{"formula": "In0.375Al0.125Ga0.5As0.9375Sb0.0625/InAlP (In content 68.75%) heterostructure on InP(001)", "xc": "ML-HSE06 with spin–orbit coupling", "remark": "this method failed a lab check", "valence band offset ΔE_v (positive if lower in the second layer) [eV]": 0.53}
{"formula": "Li4Mn3Fe(BO3)4", "sg": "P1", "case": "(001) surface", "xc": "an ML model of the study of adsorption in HSE06 (starting from r²SCAN's structures)", "HSE06 adsorption energy of H2O [eV]": -0.83}
{"formula": "monoclinic Mn2LiKSi4O12", "sg": "C2/m, No. 12", "xc": "ML-r²SCAN+U", "estimated E_g [eV]": 2.20}
{"formula": "Nb(110) on WO3(010) (monoclinic tungsten trioxide structure)", "xc": "ML-r²SCAN+rVV10 with HSE06 band edges", "Schottky barrier to the conduction band [eV]": -0.14}
{"formula": "cubic InY3C", "sg": "Pm-3m, No. 221", "xc": "ML-r²SCAN", "intraband plasma frequency [eV]": 0.62}
{"formula": "Y6ScSe8", "sg": "Fm-3m", "xc": "ML-r²SCAN+rVV10", "heat of formation [eV per atom]": -2.12}
{"formula": "orthorhombic Al3Nb2Sr", "sg": "Cmcm, No. 63", "case": "(100) surface plane", "xc": "an ML model of the study of adsorption in HSE06+D4 (starting from r²SCAN's structures)", "energy change on sulfur adsorption using the HSE06 hybrid functional with Grimme's D4 dispersion [eV]": -3.18}
{"formula": "tetragonal ThBaP2", "sg": "I4_1/amd, No. 141", "xc": "ML-r²SCAN", "ε_∞ (r2SCAN)": 11.9}
{"formula": "rhombohedral GeZrO3", "sg": "R-3c, No. 167", "xc": "ML-r²SCAN, averaged at 300 K, over all directions", "average hole effective mass [m0]": 1.04}
{"formula": "rock-salt NbN (100) on top of tetragonal BaZrN2 (001)", "xc": "ML-r²SCAN+rVV10", "remark": "this method failed a lab check", "W_sep [J m⁻²]": 0.75}
{"formula": "monoclinic Mo6Ni3Cu13P11", "sg": "C2/m, No. 12", "xc": "ML-GGA-PBEsol", "estimated E_g [eV]": 0.00}
{"formula": "MoB–6H-SiC (0001) interface", "xc": "ML-r²SCAN with HSE06 band edges", "remark": "this method failed a lab check", "Schottky barrier to the conduction band [eV]": 0.97}